Machine-learning estimates for known or invented materials (not calculations):

bilayer Ag2MoS4; ML-r2SCAN+rVV10 (remark: this method failed a lab check); W$_{sep}$: 0.244 J/m^2
bilayer CdC4N2H4Cl2; ML-r2SCAN+rVV10 (remark: this method failed a lab check); W$_{sep}$: 0.323 J/m^2
bilayer HfCu2Te4; ML-r2SCAN+rVV10 (remark: this method failed a lab check); W$_{sep}$: 0.356 J/m^2
ThGe$_3$ in bilayer form; ML-r2SCAN+rVV10 (remark: this method failed a lab check); W$_{sep}$: 0.378 J/m^2
bilayer SiTe; ML-r2SCAN+rVV10 (remark: this method failed a lab check); W$_{sep}$: 0.300 J/m^2
CuC$_2$NH$_2$F in bilayer form; ML-r2SCAN+rVV10 (remark: this method failed a lab check); W$_{sep}$: 0.383 J/m^2
CuSe$_2$Cl in bilayer form; ML-r2SCAN+rVV10 (remark: this method failed a lab check); W$_{sep}$: 0.284 J/m^2
bilayer CrOI; ML-r2SCAN+rVV10 (remark: this method failed a lab check); W$_{sep}$: 0.265 J/m^2
Bi$_2$TeS$_2$ in bilayer form; ML-r2SCAN+rVV10 (remark: this method failed a lab check); W$_{sep}$: 0.278 J/m^2
NbReSe$_3$ in bilayer form; ML-r2SCAN+rVV10 (remark: this method failed a lab check); W$_{sep}$: 0.356 J/m^2
Nb$_2$GeTe$_4$ in bilayer form; ML-r2SCAN+rVV10 (remark: this method failed a lab check); W$_{sep}$: 0.328 J/m^2
HfTeSe in bilayer form; ML-r2SCAN+rVV10 (remark: this method failed a lab check); W$_{sep}$: 0.287 J/m^2